Surrogate-model predictions (not calculations)

At the ML-r2SCAN level, the (101) surface of BiSBr (space group Pnma) shows a γ<sub>surf</sub> of 0.1 J m⁻². At the ML-r2SCAN+rVV10 level, monolayer HfSe2 on PtTe2 shows an unrelaxed W<sub>sep</sub> of 0.3 J m⁻². At the ML-r2SCAN level, B<sub>32</sub>Ni<sub>33</sub>Pt<sub>19</sub>Zn<sub>16</sub> glass (remark: a learned potential made the glass) shows a mass density (ρ) of 10.8 g cm⁻³. According to an ML model of a dielectric-dependent hybrid+SOC, a K<sub>0.5</sub>Na<sub>0.5</sub>NbO<sub>3</sub>/Ba<sub>0.5</sub>Sr<sub>0.5</sub>TiO<sub>3</sub> heterostructure, (001) orientation, at the in-plane lattice constant of SrTiO<sub>3</sub> (remark: this method failed a lab check) has a VBO (K<sub>0.5</sub>Na<sub>0.5</sub>NbO<sub>3</sub> relative to Ba<sub>0.5</sub>Sr<sub>0.5</sub>TiO<sub>3</sub>) of -0.3 eV. At the ML-r2SCAN with HSE06 band edges level, the La<sub>4</sub>Rh<sub>3</sub>/ZnO(10-10) metal-semiconductor junction (remark: this method failed a lab check) shows an E<sub>c</sub> − E<sub>F</sub> at the interface of -0.3 eV. According to ML-r2SCAN+rVV10 with HSE06 band edges, the Ir(111)–monolayer BiOBr interface (remark: this method failed a lab check) has an E<sub>c</sub> − E<sub>F</sub> at the interface of 0.0 eV. According to ML-r2SCAN, FeTa on amorphous HfO2 (remark: a learned potential made the glass) has a rigid work of separation of 3.3 J m⁻². At the ML-r2SCAN level, the PdTa/amorphous ZrO<sub>2</sub> interface (remark: a learned potential made the glass; this method failed a lab check) shows an effective metal work function of 4.1 eV. According to ML-r2SCAN+U and HSE06, NiAlO<sub>2</sub> (space group P2<sub>1</sub>/m, monoclinic) has a static dielectric constant of 10. According to ML-HSE06+SOC, a ZnCdSe (18.75% Zn)/In<sub>0.5</sub>Ga<sub>0.5</sub>As<sub>0.375</sub>Sb<sub>0.625</sub> heterostructure, (001) orientation, at the in-plane lattice constant of Zn<sub>0.125</sub>Cd<sub>0.875</sub>Se (remark: this method failed a lab check) has a CBO (In<sub>0.5</sub>Ga<sub>0.5</sub>As<sub>0.375</sub>Sb<sub>0.625</sub> relative to Zn<sub>0.1875</sub>Cd<sub>0.8125</sub>Se) of 0.2 eV. According to ML-HSE06, Ti2ZnCdGd2O9 (space group P21/c, No. 14) has a static dielectric constant of 44. At the ML-r2SCAN with HSE06's shift level, amorphous Sb29Se59In12 (remark: a learned potential made the glass; this method failed a lab check) shows an estimated optical band gap (Tauc) of 1.3 eV. According to ML-r2SCAN+rVV10 with HSE06 band edges, cubic CsH(110)/tetragonal InGaAs<sub>2</sub>(100) [zincblende (110)] has a VBO (CsH relative to InGaAs<sub>2</sub>) of -1.8 eV. At the ML-r2SCAN level, Mg15Ga5CoRh2 (space group Amm2) shows a formation energy from the elements of -0.2 eV/atom. At the ML-r2SCAN+rVV10 with HSE06 band edges level, trirutile Bi<sub>2</sub>MgO<sub>6</sub>(101)/hexagonal BeO(0001)A shows a VBO (Bi<sub>2</sub>MgO<sub>6</sub> relative to BeO) of 0.8 eV. According to ML-r2SCAN, amorphous Hf79Mn12Si9 oxide (remark: a learned potential made the glass) has a low-frequency dielectric constant of 17. According to ML-HSE06+SOC, a SiGe (37.5% Ge)/Al<sub>0.125</sub>Ga<sub>0.875</sub>P<sub>0.8125</sub>Sb<sub>0.1875</sub> heterostructure, (110) orientation, at the in-plane lattice constant of Si (remark: this method failed a lab check) has a CBO (Al<sub>0.125</sub>Ga<sub>0.875</sub>P<sub>0.8125</sub>Sb<sub>0.1875</sub> relative to Si<sub>0.625</sub>Ge<sub>0.375</sub>) of 0.2 eV. At the ML-r2SCAN+rVV10 level, the (102) face of Y<sub>4</sub>Al<sub>2</sub>Se<sub>9</sub> (space group I-4, tetragonal) shows a valence band maximum below the vacuum level of 5.7 eV. According to ML-r2SCAN, the (010) face of GeRu<sub>3</sub>O<sub>8</sub> (space group Immm, orthorhombic) has a ΔE<sub>ads</sub>(CO) at the r²SCAN level of -1.4 eV. According to ML-r2SCAN, KBaAuTe (space group P4/nmm, tetragonal) (temperature: 300) has an average lattice thermal conductivity κ<sub>L</sub> at room temperature without isotope scattering (Boltzmann transport equation, r2SCAN) of 0.7 W/m-K. According to ML-r2SCAN+rVV10, P63/mmc BN(0001) on Fm-3m PbSe(111) (remark: this method failed a lab check) has a separation work of 0.3 J m⁻². According to ML-r2SCAN+U, Li<sub>5</sub>CrBr<sub>4</sub>I<sub>4</sub> (space group Cmmm, orthorhombic) has a formation energy from the elements of -1.4 eV/atom. At the ML-r2SCAN level, La<sub>2</sub>AgSi<sub>3</sub> (space group Imm2, orthorhombic) shows an estimated energy band gap of 0.0 eV. According to ML-r2SCAN, Mg<sub>3</sub>MnS<sub>4</sub> (space group P2/c, monoclinic) has a CBM effective mass of 1.8 m₀. According to ML-r2SCAN+rVV10, the (10-1) surface of Rb4MgZn2Te3Se2 (space group P21) has a valence band maximum below the vacuum level of 3.8 eV. According to ML-r2SCAN+rVV10, orthorhombic YGe<sub>3</sub>(001) on trigonal SiO<sub>2</sub>(10-11), lattice match 2 (remark: this method failed a lab check) has a separation work of 2.0 J m⁻². At the ML-HSE06 level, the (110) surface of Y6AlInO12 (space group P2/m) (from the bulk band edges) shows a valence band maximum below the vacuum level of 6.1 eV. According to ML-r2SCAN+rVV10, amorphous Ge<sub>16</sub>S<sub>60</sub>Sb<sub>24</sub> (remark: a learned potential made the glass) has a Young modulus of 18 GPa. According to ML-HSE06, BiZr6Se3 (space group P21/m) has an estimated energy band gap of 0.0 eV. At the ML-r2SCAN and r2SCAN+rVV10 level, NaAlP<sub>2</sub>S<sub>6</sub> (space group P1, triclinic) shows a static dielectric constant of 8. According to an ML model of a dielectric-dependent hybrid+SOC, La0.5Bi0.5ScO3/LaGa0.75Sc0.25O3 on Ba0.5Sr0.5TiO3(001) (remark: this method failed a lab check) has a CBO (LaGa<sub>0.75</sub>Sc<sub>0.25</sub>O<sub>3</sub> relative to La<sub>0.5</sub>Bi<sub>0.5</sub>ScO<sub>3</sub>) of 1.7 eV. At the ML-r2SCAN+rVV10 level, MgAl<sub>2</sub>Se<sub>4</sub> (space group I-4, tetragonal) shows a CBM effective mass of 0.3 m₀.